Estimates from a network trained on simulations for real and hypothetical materials (not calculations):

BeK2S2 [Ibam]
functional: ML-r²SCAN+rVV10
K_0: 33 GPa

ZnNa2Ge2S6 [Cc]
functional: ML-r²SCAN+rVV10
K_0: 29 GPa

SrBeSiO(BO3)2 [P21/c]
functional: ML-DFT-r2SCAN
K_0: 95 GPa

MgHfGe [P-6m2]
functional: ML-DFT-r2SCAN
K_0: 101 GPa

NaAl4Ge4Pd [C2]
functional: ML-DFT-r2SCAN
K_0: 67 GPa

Sn4Ga3CrV16 [P-4m2]
functional: ML-DFT-r2SCAN
K_0: 130 GPa

AuSnPd5 [P4/mmm]
functional: ML-DFT-PBEsol
K_0: 173 GPa

Na2Si3O7 [Pbcm]
functional: ML-r²SCAN+rVV10
K_0: 62 GPa